Estimates for ideal, clean interfaces

P63/mmc La(0001) on P3121 GeO2(10-10) was studied in ML-estimated r2SCAN+rVV10 (remark: this method failed a lab check: work of separation), where its ideal work of separation (W$_{sep}$) equals 3.6 J m⁻².

Ta$_5$Ge$_3$ (110) grown on Ta$_2$Ni (110) was studied in ML-estimated r2SCAN+rVV10, where its ideal work of separation (W$_{sep}$) equals 5 J m⁻².

Within ML-estimated r2SCAN+rVV10, Ti$_3$O (0001) grown on Li$_2$S (111) (remark: this method failed a lab check: work of separation) is found to have an ideal work of separation (W$_{sep}$) of 1 J m⁻².

Within ML-estimated r2SCAN+rVV10, MgPd (111) grown on Ge (111) (remark: this method failed a lab check: work of separation) is found to have an ideal work of separation (W$_{sep}$) of 2.2 J m⁻².